AgAu2PS4 (I222); ML-HSE; electronic dielectric constant 6.16
SiO2/HfO2 (amorphous, oxide dipole layer with Nd/Zr = 50/50); ML-r²SCAN (remark: a learned potential made the glass; this method failed a lab check; the HfO2 is largely crystalline); Vt shift -0.350 V
film of amorphous Ti0.7Mg0.3O1.7 on SiGe; ML-r²SCAN with hybrid band edges (remark: a learned potential made the glass; this method failed a lab check); conduction band offset (insulator relative to the semiconductor) 0.81 eV
fcc elemental silver, single aluminum impurity atom; ML-r²SCAN; enthalpy of dissolution of the solute from its elemental form -0.16 eV
rhombohedral FeTlO3(0001) slab (R-3); ML-r²SCAN; γ_surf 0.71 J m⁻²
tetragonal K2CuCl5 (I4mm); ML-r²SCAN; formation energy per atom -1.43 eV per atom
LiMgGaSe3 (Cm), Li vacancy; ML-r²SCAN+rVV10 with HSE06 band edges (remark: further charges may be stable); trap level Et − Ev (0/−1) 0.80 eV
monoclinic K2CAsPO7 (P2_1/m); ML-r²SCAN; r2SCAN high-frequency relative permittivity 2.40
non-crystalline NiAlBN (atomic ratio Ni:Al:B:N = 39:24:11:26); ML-r²SCAN (remark: a learned potential made the glass; the modulus is about 15% above a fully relaxed glass's); Young's modulus E 147 GPa
rhombohedral ordered Cd0.2Zn0.8Se (R3m), nickel at the zinc position; ML-r²SCAN with HSE06 band edges (remark: further charges may be stable); trap level Et − Ev (+1/0) 0.14 eV
Sr4Ti8Pt2O19 (I4/mmm); ML-r²SCAN+U; shear modulus 68 GPa
non-crystalline Si27.6B4.5Al2.4O65.5; ML-r²SCAN (remark: a learned potential made the glass); static k value 3.83
non-crystalline Al–Si–La–O–N (20.5 at.% Al, 11.1 at.% Si, 7.9 at.% La, 52 at.% O and 8.5 at.% N); ML-r²SCAN (remark: a learned potential made the glass); static k value 11.1
paraelectric BaAl2O4(0001) with an anti-PbCl2-type Cs2S(001) overlayer; ML-r²SCAN+rVV10 with HSE06 band edges; valence band offset (film relative to the substrate) 2.72 eV
orthorhombic gallium molybdate (Pba2); ML-r²SCANh; formation energy per atom -2.06 eV per atom
monoclinic Ti2TaAu2B4 (P2_1/m); ML-r²SCAN; compression modulus 213 GPa
trigonal Cs8Pb7SrBr24 (P-3); ML-DD-RSH-CAM with spin-orbit coupling; estimated E_gap 3.48 eV
triclinic Mn4InSi7B8O32 (P-1); ML-HSE; estimated E_gap 3.91 eV
orthorhombic Ba9Al2Co2Cu8O23 (P222), calculated at 300 K; ML-r²SCAN+U; lattice contribution to thermal conductivity in the isotopically pure limit 1.69 W m⁻¹ K⁻¹
orthorhombic Y2Ru2Al (Cmce); ML-r²SCAN; free-carrier plasma frequency 3.06 eV
cubic Lu2O3(110) with a rhombohedral Ca2AsI(0001) overlayer; ML-r²SCAN+rVV10 with HSE06 band edges; valence band offset (film relative to the substrate) 0.95 eV
non-crystalline SiC1.381 (1.996 g/cc); ML-r²SCAN+rVV10 (remark: a learned potential made the glass); ΔEf 0.49 eV per atom
non-crystalline Si–La–O–N (28.4 at.% Si, 7.1 at.% La, 58.7 at.% O and 5.8 at.% N); an ML model of a learned potential; specific mass 3.18 g/cm^3
monoclinic Y2Sb3 (C2/m); ML-HSE; estimated E_gap 0.00 eV
amorphous W88Sc12 oxide; ML-r²SCAN with HSE06's shift (remark: a learned potential made the glass; this method failed a lab check); estimated Tauc gap 4.08 eV
double-layer TaFe2Te2; ML-r²SCAN+rVV10 (remark: this method failed a lab check); separation energy per unit area 0.370 J m⁻²
MgGe2O4 (P41); ML-r²SCAN+U; formation energy per atom -2.02 eV per atom
amorphous TiO2 on Si3Ge; ML-r²SCAN with hybrid band edges (remark: a learned potential made the glass; this method failed a lab check); conduction band offset (insulator relative to the semiconductor) 0.26 eV
non-crystalline Si–Y–Ta–O–N (24.2 at.% Si, 9.1 at.% Y, 6.4 at.% Ta, 24.7 at.% O and 35.6 at.% N); ML-r²SCAN with HSE06's shift (remark: a learned potential made the glass; this method failed a lab check); estimated Tauc gap 3.69 eV
trigonal Sc4Si2Sb4Ir2Se9 (P-3m1); ML-GGA-PBEsol; compression modulus 49.6 GPa
monoclinic Sc2Pd4Au3(1 1 0) slab (C2/m); ML-r²SCAN; γ_surf 1.46 J m⁻²
MoIr3 on β-Ga2O3(001); ML-r²SCAN with HSE06 band edges (remark: this method failed a lab check); Schottky barrier Φn 0.85 eV